# Machine-learning estimates for possibly hypothetical materials (not first-principles results)

formula  symmetry  case  theory  IP [eV]
BaCeCl$_{6}$  No. 12  (20-1) slab, from the bulk band edges  ML-HSE06  8.69
ClK$_{2}$LaO$_{12}$Sb$_{4}$  No. 148  (01-12) slab, from the bulk band edges  ML-r²SCAN+rVV10  6.90
Cr$_{2}$MgO$_{8}$Zn  No. 14  (001) slab, from the bulk band edges  ML-HSE06  9.16
O$_{7}$Sb$_{2}$Zn$_{2}$  No. 12  (100) slab, from the bulk band edges  ML-HSE06  8.37